Ca4Nb2Se9 (space group P63/m) by ML-r2SCAN shifted to the HSE06 gap → birefringence at 589 nm 0.44
Rh₂Fe₃Zn₄ (space group C2/m) by ML-r²SCAN → interband ε2 (1.5 eV) 25.9
SrPd2Al10 (space group Cmcm) by ML-r²SCAN → states at Fermi level 0.348 per eV per atom
NiSiO3 (space group C2/c) by ML-r2SCAN+U → lead of parallel spins over the best other order -3 meV per magnetic atom
SNbO₄ (space group C222₁) by ML-r2SCAN+U → hole mass (along c) 2.41 m_e
Na₅Co₂S₅ (space group I4mm) by ML-r²SCAN → Debye temperature 291 K
AlSbTe₄ (space group P2₁/c) by ML-HSE06+D3 → density 5.90 g/cm³
Sr₃Mo₂N₆ (space group Imm2) by ML-DD-r2SCANH with spin-orbit coupling → excess of the least direct gap over the band gap by DD-r2SCANH 0.270 eV